Machine-learning estimates, not calculations

Crystal  Method  Remark  Result
monoclinic Ni$_3$Sn$_4$(001)/cubic Nb$_3$Sn(100) interface  ML-estimated r²SCAN+rVV10  -  work of interfacial separation 2.9 J m⁻²
CsCl-type TbZn(100)/trigonal Ge$_2$Sb$_2$Te$_5$(0001) interface  ML-estimated r²SCAN+rVV10  this method failed a lab check: work of separation  work of interfacial separation 2.3 J m⁻²
AgMg(110) bonded to corundum-structured In$_2$O$_3$(0001)  ML-estimated r²SCAN+rVV10  this method failed a lab check: a work of adhesion's change between two substrates  work of separation (WoS) 2.4 J m⁻²
Ru(0001) bonded to MgAl$_2$O$_4$(001)  ML-estimated r²SCAN+rVV10  this method failed a lab check: a work of adhesion's change between two substrates  work of separation (WoS) 1 J m⁻²
Fm-3m ThN(111) on Imma Ca3GeO(121)  ML-estimated r²SCAN+rVV10  this method failed a lab check: work of separation  work of interfacial separation 1.2 J m⁻²
P6222 TaGe2(0001) on Cmc21 Ge2ON2(100)  ML-estimated r²SCAN+rVV10  this method failed a lab check: work of separation  work of interfacial separation 2.8 J m⁻²
Fm-3m TbAs(100) on I4/mcm Fe2B(101)  ML-estimated r²SCAN+rVV10  -  work of interfacial separation 2.2 J m⁻²
pyrite-type PdAs$_2$(110)/monoclinic Ta$_6$S(100) interface  ML-estimated r²SCAN+rVV10  -  work of interfacial separation 2.8 J m⁻²
hexagonal BaAg$_5$(0001)/monoclinic MoO$_2$(10$\bar{1}$) interface  ML-estimated r²SCAN+rVV10  -  work of interfacial separation 1.4 J m⁻²
bcc Na(110)/pyrite-type PdAs$_2$(100) interface  ML-estimated r²SCAN+rVV10  -  work of interfacial separation 1.5 J m⁻²
cubic Ba$_3$SnO(111)/cubic Laves phase YNi$_2$(111) interface  ML-estimated r²SCAN+rVV10  -  work of interfacial separation 1.9 J m⁻²
tetragonal WSi$_2$(110)/rutile IrO$_2$(100) interface  ML-estimated r²SCAN+rVV10  -  work of interfacial separation 3.4 J m⁻²
trigonal Ta$_2$C(0001)/orthorhombic BaPd(111) interface  ML-estimated r²SCAN+rVV10  -  work of interfacial separation 2.5 J m⁻²
L12 HfIr$_3$(100)/tetragonal MgH$_2$(110) interface  ML-estimated r²SCAN+rVV10  this method failed a lab check: work of separation  work of interfacial separation 3 J m⁻²
tetragonal NaMgAs(001)/orthorhombic PdP$_2$O$_6$(010) interface  ML-estimated r²SCAN+rVV10  -  work of interfacial separation 1 J m⁻²
hexagonal Zr$_5$Si$_3$(10$\bar{1}$0)/tetragonal MnPd(101) interface  ML-estimated r²SCAN+rVV10  -  work of interfacial separation 3.5 J m⁻²
Fm-3m TaC(100) on I4/m Ti4O5(001)  ML-estimated r²SCAN+rVV10  -  work of interfacial separation 2.4 J m⁻²
orthorhombic RuB$_2$(110)/hexagonal ZrNi$_3$(10$\bar{1}$1) interface  ML-estimated r²SCAN+rVV10  -  work of interfacial separation 4.7 J m⁻²
cubic Laves phase HfMo$_2$(111)/monoclinic Ni$_5$Ge$_3$(100) interface  ML-estimated r²SCAN+rVV10  -  work of interfacial separation 4.7 J m⁻²
CuPd(110) on HfSiO4(100) (zircon structure)  ML-estimated r²SCAN+rVV10  this method failed a lab check: a work of adhesion's change between two substrates  work of separation (WoS) 1 J m⁻²
I4/mmm Cs2HgO2(001) on Fm-3m SrTe(100)  ML-estimated r²SCAN+rVV10  -  work of interfacial separation 0.2 J m⁻²
trigonal IrGe$_4$(0001)/cubic K$_2$SiF$_6$(111) interface  ML-estimated r²SCAN+rVV10  this method failed a lab check: work of separation  work of interfacial separation 0.2 J m⁻²
I4/mcm Mo5Si3(110) on I-42m Cu2HgSiTe4(110)  ML-estimated r²SCAN+rVV10  this method failed a lab check: work of separation  work of interfacial separation 2.4 J m⁻²
P6/mmm NbAu2(10-10) on P6/mmm YGa2(0001)  ML-estimated r²SCAN+rVV10  -  work of interfacial separation 3.5 J m⁻²